# Neural-network predictions (not first-principles results)

formula	space group	system	method	remark	result
ordered Ga0.875Al0.125P	F-43m, no. 216	Be replacing Ga (Be_Ga)	an ML model of the study of a defect (r2SCAN, against HSE06's band edges)	further charges may be stable	defect formation energy (DFE) with EF at the center of the band gap, under defect-favoring growth conditions -0.1 eV
MgTiN2	Pna21, no. 33	-	ML-r2SCAN	-	total (electronic + ionic) dielectric constant 13
Li(110) on a LaOCl(001) substrate	-	-	ML-r2SCAN+rVV10 with HSE06 band edges	-	n-type Schottky barrier height 0.6 eV
non-crystalline 78.7SnO2·9.3Ga2O3·12GeO2	-	-	ML-r2SCAN	a learned potential made the glass	dielectric constant κ (static) 14